P63/mmc Ru(10-11) on Fd-3m C(111); ML-r2SCAN+rVV10 with HSE06 band edges (remark: this method failed a lab check); electron barrier: 4.4 eV
Ti6SnIr5 [Cmmm], (311) surface; ML-r2SCAN meta-GGA; work function: 4.2 eV